# Learned estimates of DFT results for possibly hypothetical materials (not first-principles results)

[ML-r2SCAN with HSE06 band edges] Zn3O(SO4)2 (space group P21/m, #11), oxygen-site fluorine (F_O), growth conditions most conducive to defect formation (remark: further charges may be stable): ΔE_f(q = 0) with the Fermi energy at the VBM = 2.33 eV